{"formula": "BeZnSn2N4", "sg": "Pmn2_1, no. 31", "xc": "ML-DFT-HSE06", "estimated electronic band gap [eV]": 2.0}
{"formula": "Na2UF6", "sg": "Immm, no. 71", "xc": "ML-DFT-HSE06", "electronic contribution to the dielectric constant": 2.2}
{"formula": "a-SiO2/a-HfO2 (oxide layer: 75% Nd + 25% Eu)", "xc": "ML-DFT-r2SCAN", "remark": "a learned potential made the glass; this method failed a lab check; the HfO2 is largely crystalline", "shift in threshold voltage [V]": -0.54}
{"formula": "BaSiP2", "sg": "C2/c, no. 15", "xc": "ML-r2SCAN+rVV10", "remark": "without LO-TO splitting", "top zone-centre optical mode [cm^-1]": 516}